Estimates from a network trained on simulations

formula	symmetry	functional	effective mass (holes) [m_0]
PS2F	P212121	ML-r2SCAN+rVV10	2.03
KLa5V2O13	No. 12	ML-r2SCAN	5.1
RbUTaS6	No. 149	ML-r2SCAN+rVV10	1.46
Bi4As2Se3	No. 164	ML-HSE06 + spin-orbit coupling	0.238
Rb2CdGeCl6	No. 225	ML-r2SCAN+rVV10	0.58
BaSbNbO6	No. 163	ML-r2SCAN	3.07
Mg2Ca2SbAsO	No. 107	ML-r2SCAN+rVV10	0.39
ZnAlRhO4	Imma	ML-r2SCAN+rVV10	2.19